# Machine-learning estimates for real and hypothetical materials (not calculations)

When the β-Al0.5In0.25Ga1.25O3/β-(AlxGa1−x)2O3 (x = 0.625) heterojunction grown on β-Al0.25Ga1.75O3(010) is calculated with an ML model of a dielectric-dependent hybrid with spin–orbit coupling (remark: this method failed a lab check), the conduction band lineup (β-Al1.25Ga0.75O3 measured from β-Al0.5In0.25Ga1.25O3) is 1.10 eV. When the BaxSr1−xTiO3 (x = 0.5)/NaSbO3 heterojunction grown on KNbO3(001) is calculated with an ML model of a dielectric-dependent hybrid with spin–orbit coupling (remark: this method failed a lab check), the conduction band lineup (NaSbO3 measured from Ba0.5Sr0.5TiO3) is -1.28 eV. When the β-(InxGa1−x)2O3 (x = 0.125)/β-Al0.25In0.25Ga1.5O3 heterojunction grown on β-Al0.25Ga1.75O3(010) is calculated with an ML model of a dielectric-dependent hybrid with spin–orbit coupling (remark: this method failed a lab check), the conduction band lineup (β-Al0.25In0.25Ga1.5O3 measured from β-In0.25Ga1.75O3) is 0.23 eV. When the PbTiO3/CaZrxTi1−xO3 (x = 0.5) heterojunction grown on PbZr0.25Sn0.75O3(001) is calculated with an ML model of a dielectric-dependent hybrid with spin–orbit coupling (remark: this method failed a lab check), the conduction band lineup (CaZr0.5Ti0.5O3 measured from PbTiO3) is 0.90 eV. When KNbO3/SrTi0.75Ge0.25O3 on SrZrO3(001) is calculated with an ML model of a dielectric-dependent hybrid with spin–orbit coupling (remark: this method failed a lab check), the conduction band lineup (SrTi0.75Ge0.25O3 measured from KNbO3) is 0.58 eV. When the CaxPb1−xTiO3 (x = 0.5)/AgSbO3 heterojunction grown on NaSbO3(001) is calculated with an ML model of a dielectric-dependent hybrid with spin–orbit coupling (remark: this method failed a lab check), the conduction band lineup (AgSbO3 measured from Ca0.5Pb0.5TiO3) is -1.92 eV. We ran an ML model of a dielectric-dependent hybrid with spin–orbit coupling on the SrHfxSn1−xO3 (x = 0.75)/SrSnO3 heterojunction grown on BaSn0.5Ti0.5O3(001) (remark: this method failed a lab check) and found that its conduction band lineup (SrSnO3 measured from SrHf0.75Sn0.25O3) is -2.55 eV. When the NaTaO3/SrHfO3 heterojunction grown on LaScO3(001) is calculated with an ML model of a dielectric-dependent hybrid with spin–orbit coupling (remark: this method failed a lab check), the conduction band lineup (SrHfO3 measured from NaTaO3) is 2.03 eV. When Sr0.5Pb0.5GeO3/NaSbO3 on LSAT(001) is calculated with an ML model of a dielectric-dependent hybrid with spin–orbit coupling (remark: this method failed a lab check), the conduction band lineup (NaSbO3 measured from Sr0.5Pb0.5GeO3) is 0.49 eV. We ran an ML model of a dielectric-dependent hybrid with spin–orbit coupling on the SrxCa1−xSnO3 (x = 0.5)/BaSnO3 heterojunction grown on Ba0.5Pb0.5TiO3(001) (remark: this method failed a lab check) and found that its conduction band lineup (BaSnO3 measured from Sr0.5Ca0.5SnO3) is -1.09 eV. When the NaNbO3/SrSnO3 heterojunction grown on BaTiO3(001) is calculated with an ML model of a dielectric-dependent hybrid with spin–orbit coupling (remark: this method failed a lab check), the conduction band lineup (SrSnO3 measured from NaNbO3) is 0.55 eV. When the LaLuO3/BaHfxSn1−xO3 (x = 0.75) heterojunction grown on Y0.5Bi0.5LuO3(001) is calculated with an ML model of a dielectric-dependent hybrid with spin–orbit coupling (remark: this method failed a lab check), the conduction band lineup (BaHf0.75Sn0.25O3 measured from LaLuO3) is -1.32 eV. We ran an ML model of a dielectric-dependent hybrid with spin–orbit coupling on the β-Al0.5In0.25Ga1.25O3/β-(AlxGa1−x)2O3 (x = 0.625) heterojunction grown on β-Al1.25In0.25Ga0.5O3(001) (remark: this method failed a lab check) and found that its conduction band lineup (β-Al1.25Ga0.75O3 measured from β-Al0.5In0.25Ga1.25O3) is 0.97 eV. We ran an ML model of a dielectric-dependent hybrid with spin–orbit coupling on PbSnO3/NaTaO3 on LaGaO3(001) (remark: this method failed a lab check) and found that its conduction band lineup (NaTaO3 measured from PbSnO3) is 0.35 eV. When PbSn0.5Ti0.5O3/BaTiO3 on KTaO3(001) is calculated with an ML model of a dielectric-dependent hybrid with spin–orbit coupling (remark: this method failed a lab check), the conduction band lineup (BaTiO3 measured from PbSn0.5Ti0.5O3) is -0.54 eV. When the KxAg1−xSbO3 (x = 0.5)/PbHfxTi1−xO3 (x = 0.75) heterojunction grown on PbSn0.5Ti0.5O3(001) is calculated with an ML model of a dielectric-dependent hybrid with spin–orbit coupling (remark: this method failed a lab check), the conduction band lineup (PbHf0.75Ti0.25O3 measured from K0.5Ag0.5SbO3) is 2.66 eV. We ran an ML model of a dielectric-dependent hybrid with spin–orbit coupling on the β-(AlxGa1−x)2O3 (x = 0.25)/β-(AlxIn1−x)2O3 (x = 0.75) heterojunction grown on β-Al0.5In0.25Ga1.25O3(001) (remark: this method failed a lab check) and found that its conduction band lineup (β-Al1.5In0.5O3 measured from β-Al0.5Ga1.5O3) is 0.46 eV. We ran an ML model of a dielectric-dependent hybrid with spin–orbit coupling on CaTiO3/CaZrO3 on BaSn0.5Ge0.5O3(001) (remark: this method failed a lab check) and found that its conduction band lineup (CaZrO3 measured from CaTiO3) is 1.88 eV. We ran an ML model of a dielectric-dependent hybrid with spin–orbit coupling on the β-(AlxGa1−x)2O3 (x = 0.375)/β-(AlxGa1−x)2O3 (x = 0.75) heterojunction grown on β-Al2O3(001) (remark: this method failed a lab check) and found that its conduction band lineup (β-Al1.5Ga0.5O3 measured from β-Al0.75Ga1.25O3) is 0.72 eV. We ran an ML model of a dielectric-dependent hybrid with spin–orbit coupling on the SrHfO3/BiScxLu1−xO3 (x = 0.25) heterojunction grown on YInO3(001) (remark: this method failed a lab check) and found that its conduction band lineup (BiSc0.25Lu0.75O3 measured from SrHfO3) is -1.41 eV. When the β-Al0.25In0.25Ga1.5O3/β-(InxGa1−x)2O3 (x = 0.125) heterojunction grown on β-AlGaO3(−201) is calculated with an ML model of a dielectric-dependent hybrid with spin–orbit coupling (remark: this method failed a lab check), the conduction band lineup (β-In0.25Ga1.75O3 measured from β-Al0.25In0.25Ga1.5O3) is -0.16 eV. When the SrZrO3/KTaO3 heterojunction grown on Ba0.5Ca0.5TiO3(001) is calculated with an ML model of a dielectric-dependent hybrid with spin–orbit coupling (remark: this method failed a lab check), the conduction band lineup (KTaO3 measured from SrZrO3) is -1.89 eV. When the BiAlxSc1−xO3 (x = 0.5)/Ba0.5Ca0.5Hf0.25Ti0.75O3 heterojunction grown on SrTiO3(001) is calculated with an ML model of a dielectric-dependent hybrid with spin–orbit coupling (remark: this method failed a lab check), the conduction band lineup (Ba0.5Ca0.5Hf0.25Ti0.75O3 measured from BiAl0.5Sc0.5O3) is -0.56 eV. When the BaTixGe1−xO3 (x = 0.5)/LaxBi1−xAlO3 (x = 0.5) heterojunction grown on BaTi0.5Ge0.5O3(001) is calculated with an ML model of a dielectric-dependent hybrid with spin–orbit coupling (remark: this method failed a lab check), the conduction band lineup (La0.5Bi0.5AlO3 measured from BaTi0.5Ge0.5O3) is 0.15 eV. When the β-Al1.5In0.25Ga0.25O3/β-AlxIn1−xGaO3 (x = 0.5) heterojunction grown on β-Al0.25In0.25Ga1.5O3(−201) is calculated with an ML model of a dielectric-dependent hybrid with spin–orbit coupling (remark: this method failed a lab check), the conduction band lineup (β-Al0.5In0.5GaO3 measured from β-Al1.5In0.25Ga0.25O3) is -0.81 eV. When the PbZrxTi1−xO3 (x = 0.25)/BaTiO3 heterojunction grown on SrTiO3(001) is calculated with an ML model of a dielectric-dependent hybrid with spin–orbit coupling (remark: this method failed a lab check), the conduction band lineup (BaTiO3 measured from PbZr0.25Ti0.75O3) is 0.02 eV. When KTa0.5Sb0.5O3/CaHfO3 on AgNbO3(001) is calculated with an ML model of a dielectric-dependent hybrid with spin–orbit coupling (remark: this method failed a lab check), the conduction band lineup (CaHfO3 measured from KTa0.5Sb0.5O3) is 1.67 eV. We ran an ML model of a dielectric-dependent hybrid with spin–orbit coupling on SrZrO3/KTa0.75Sb0.25O3 on LaGa0.5Sc0.5O3(001) (remark: this method failed a lab check) and found that its conduction band lineup (KTa0.75Sb0.25O3 measured from SrZrO3) is -1.77 eV. When the SrSnO3/PbHfO3 heterojunction grown on BiSc0.25In0.75O3(001) is calculated with an ML model of a dielectric-dependent hybrid with spin–orbit coupling (remark: this method failed a lab check), the conduction band lineup (PbHfO3 measured from SrSnO3) is 0.68 eV. When the Ca0.5Pb0.5Zr0.5Hf0.5O3/SrHfO3 heterojunction grown on PrScO3(001) is calculated with an ML model of a dielectric-dependent hybrid with spin–orbit coupling (remark: this method failed a lab check), the conduction band lineup (SrHfO3 measured from Ca0.5Pb0.5Zr0.5Hf0.5O3) is 0.42 eV. When β-Al0.75Ga1.25O3/β-Al1.5Ga0.5O3 on β-In0.25Ga1.75O3(010) is calculated with an ML model of a dielectric-dependent hybrid with spin–orbit coupling (remark: this method failed a lab check), the conduction band lineup (β-Al1.5Ga0.5O3 measured from β-Al0.75Ga1.25O3) is 0.66 eV. When the NaNbO3/KxAg1−xTaO3 (x = 0.5) heterojunction grown on La0.5Y0.5ScO3(001) is calculated with an ML model of a dielectric-dependent hybrid with spin–orbit coupling (remark: this method failed a lab check), the conduction band lineup (K0.5Ag0.5TaO3 measured from NaNbO3) is 0.49 eV.